Neural-network predictions for known or invented materials

* Ga₂Al₂GeSb₂S (P4/nmm): ML-DFT (r2SCAN) cohesive energy 3.4 eV per atom
* cesium barium beryllium fluoride Cs₂BaBe₂F₈ (Cmce): ML-DFT (r2SCAN) cohesive energy 5.0 eV per atom
* LaZn₂Sn₂ intermetallic (I4/mmm): ML-DFT (r2SCAN) cohesive energy 3.0 eV per atom
* Mg4ZrCrPd6Au4 (P-1): ML-DFT (r2SCAN) cohesive energy 4.0 eV per atom